In place of calculations or measurements, all entries below give a machine-learned model's estimate of what the named method would yield. Some random noise has been added.

The predicted separation energy per unit area (after relaxation, impurity kept on the side that minimizes the energy) for the Co (0001)/Al-terminated 211 MAX-type Ti<sub>2</sub>AlN (0001) interface after the addition of Ti at a dose of 2.9e14 cm^-2 (remark: this method has passed no lab check, and failed one on pairs that react), using ML-predicted r2SCAN+rVV10, is 3.3 J/m^2.
Result for La-terminated X1 oxyorthosilicate-type La<sub>2</sub>SiO<sub>5</sub> (010) covered first with 3.2 atoms of O per square nanometre and then with Pt (111) (remark: not checked against measurements), ML-predicted r²SCAN level, relaxed separation work: 1.1 J/m^2.
The entry for wolframite-type ZnWO<sub>4</sub> (010) covered first with an amount of N equivalent to 0.20 ML and then with Pd (111) (remark: this method failed a lab check: a work of adhesion's change between two substrates) records the ML-predicted r2SCAN+rVV10 relaxed separation work as 0.7 J/m^2.
According to ML-predicted r2SCAN+rVV10, the relaxed separation work (lower of the values for leaving the impurity on the film or on the substrate) for NiAl (110) on CrB-type VB (101) with an amount of Mg equivalent to 0.17 ML between them (remark: this method has passed no lab check, and failed one on pairs that react) equals 2.8 J/m^2.
At the ML-predicted r²SCAN level, the relaxed separation energy per unit area for a layer of CuAu (101) on a substrate of calcium hexaboride-type YB<sub>6</sub> (111) with C at an areal density of 5.2 nm^-2 sandwiched between them (remark: not checked against measurements) is 1.5 J/m^2.
The short answer is that the ML-predicted r²SCAN relaxed separation work (lower of the values for leaving the impurity on the film or on the substrate) for the Ru (0001)/TiO<sub>2</sub> (110) (rutile type) boundary decorated with 2.6e14 Zr atoms per square centimetre (remark: not checked against measurements) is 1.80 J/m^2.
For a layer of Ta (110) on a substrate of rock salt-type TiN (110) with 9.1 atoms/nm² of N sandwiched between them (remark: not checked against measurements), we find the ML-predicted r²SCAN work of adhesion (energy per area to part the interface into relaxed surfaces, leaving the impurity where the energy is lower) to be about 2.0 J/m^2.
The relaxed separation work (lower of the values for leaving the impurity on the film or on the substrate) for AgMg (110) on rhombohedral MoB2-type MoB<sub>2</sub> (10-14) with 4.3 atoms/nm² of P between them (remark: this method has passed no lab check, and failed one on pairs that react), according to ML-predicted r2SCAN+rVV10, is 1.7 J/m^2.
The ML-predicted r2SCAN+rVV10 number for the work of separation (relaxed separated slabs minus the joined interface, per unit area, with the impurity on its preferred side) of Ir (111) on K2NiF4-type Sr<sub>2</sub>TiO<sub>4</sub> (001) with 8.0 atoms of O per square nanometre where the two meet (remark: this method failed a lab check: a work of adhesion's change between two substrates) is about 0.87 J/m^2.
If ML-predicted r2SCAN+rVV10 is used for a layer of In (101) on a substrate of Nb-terminated aluminium diboride-type NbB<sub>2</sub> (0001) with S at a dose of 1.1e15 cm^-2 sandwiched between them (remark: this method has passed no lab check, and failed one on pairs that react), the resulting interfacial work of separation (both surfaces relaxed, impurity retained by the one that binds it more strongly) is 0.7 J/m^2.
With ML-predicted r²SCAN, the relaxed work of separation (impurity left on the energetically preferred surface) for the Re (0001)-on-wurtzite-type ZnO (10-10) interface carrying 1.2e15 atoms/cm² of N (remark: not checked against measurements) is 0.4 J/m^2.
What does ML-predicted r2SCAN+rVV10 give for the relaxed work of separation (cost per unit area of detaching the film, with the impurity on the more favourable face) of tugarinovite-type WO<sub>2</sub> (111) covered first with 13.7 atoms of O per square nanometre and then with Sb (0001) (remark: this method has passed no lab check, and failed one on pairs that react)? about 0.8 J/m^2.
[ML-predicted r2SCAN+rVV10] The relaxed separation work (lower of the values for leaving the impurity on the film or on the substrate) for the Cu (001)/HfO<sub>2</sub> (110) (polar orthorhombic hafnia type) junction incorporating S at 6.8 atoms per nm² (remark: this method failed a lab check: a work of adhesion's change between two substrates) is about 0.8 J/m^2.
When a layer of Mo (110) on a substrate of BaO-terminated cubic perovskite-type BaTiO<sub>3</sub> (001) with 4.7 C atoms per square nanometre sandwiched between them (remark: this method failed a lab check: a work of adhesion's change between two substrates) is treated with ML-predicted r2SCAN+rVV10, the interfacial work of separation (both surfaces relaxed, impurity retained by the one that binds it more strongly) is 1.23 J/m^2.
